Learned estimates of DFT results for known or invented materials (not calculations)

[ML-r2SCAN] monoclinic Pb2HgO2IBr in Cm, monoclinic: static dielectric constant κ = 27.3
[ML-r2SCAN+rVV10] trigonal Te(10-10) on a cubic InP(110) substrate (remark: this method failed a lab check): interface separation energy = 0.51 J/m^2
[ML-r2SCAN+rVV10 with HSE06 band edges] NbSe2–MoSSe monolayer (S side down) interface (remark: this method failed a lab check): φ_Bn = 1.18 eV
[ML-r2SCAN+rVV10] In5Ga5As8P2 in I-4: effective mass of electrons = 0.055 m₀
[ML-r2SCAN] Cu in Fd-3m, dilute In solute: E_sol relative to the pure solute element = 0.38 eV
[ML-r2SCAN+rVV10] orthorhombic ordered RbI0.8Cl0.2 in Immm, orthorhombic: predicted energy band gap = 4.40 eV
[ML-r2SCAN] SrGa10Sn11Au6 in Cm: plasma frequency = 3.44 eV
[ML-r2SCAN] Sn3PdZn3Si2 in P-62m: electrical resistivity at 300 K = 28.4 μΩ-cm
[ML-HSE06 + spin-orbit coupling] In0.6875Al0.0625Ga0.25As/In0.0625Al0.875Ga0.0625As interface, strained to InP0.75Sb0.25 (110) (remark: this method failed a lab check): VBO (In0.6875Al0.0625Ga0.25As relative to In0.0625Al0.875Ga0.0625As) = 0.22 eV
[ML-r2SCAN+rVV10] Cu3Au(111)–GaSe monolayer interface: unrelaxed separation energy per unit area = 0.56 J/m^2
[ML-r2SCAN with HSE06 band edges] InGaAs2(001)/ZrPt3 interface (remark: this method failed a lab check): φ_Bn = -0.01 eV
[an ML model of the study of adsorption in HSE06+D4 (starting from r2SCAN's structures)] tetragonal Ba3BN3(110) surface in P4/mmm, tetragonal: HSE06+D4 adsorption energy of hydrogen = -0.58 eV